ML-DFT-r2SCAN predicts that amorphous SiO2/HfO2 with an oxide layer of 75% Sr and 25% Hg (remark: a learned potential made the glass; this method failed a lab check; the HfO2 is largely crystalline) has a threshold shift of -1.199 V. ML-DFT-r2SCAN predicts that amorphous SiO2/HfO2 with an oxide layer of 75% P and 25% B (remark: a learned potential made the glass; this method failed a lab check; the HfO2 is largely crystalline) has a threshold shift of -0.428 V. ML-DFT-r2SCAN gives a-SiO2/a-HfO2 (oxide layer: 75% Mg + 25% Ta) (remark: a learned potential made the glass; this method failed a lab check; the HfO2 is largely crystalline) a threshold shift of -0.256 V. ML-DFT-r2SCAN gives a-SiO2/a-HfO2 (oxide layer: 75% Sr + 25% Ba) (remark: a learned potential made the glass; this method failed a lab check; the HfO2 is largely crystalline) a threshold shift of -1.231 V. ML-DFT-r2SCAN predicts that a-SiO2/a-HfO2 (oxide layer: 50% Pr + 50% Sr) (remark: a learned potential made the glass; this method failed a lab check; the HfO2 is largely crystalline) has a threshold shift of -0.948 V. ML-DFT-r2SCAN predicts that a-SiO2/(Ba,Sn)Ox/a-HfO2 (interlayer with Ba:Sn = 50:50 and 3.6×10¹⁴ cations cm⁻²) (remark: a learned potential made the glass; this method failed a lab check; the HfO2 is largely crystalline) has a threshold shift of -0.796 V. ML-DFT-r2SCAN predicts that a-SiO2/NbO_x/a-HfO2 (3.6×10¹⁴ Nb atoms/cm² in the interlayer) (remark: a learned potential made the glass; this method failed a lab check; the HfO2 is largely crystalline) has a threshold shift of -0.238 V. ML-DFT-r2SCAN predicts that a-SiO2/a-HfO2 (oxide layer: 75% La + 25% Sc) (remark: a learned potential made the glass; this method failed a lab check; the HfO2 is largely crystalline) has a threshold shift of -0.540 V.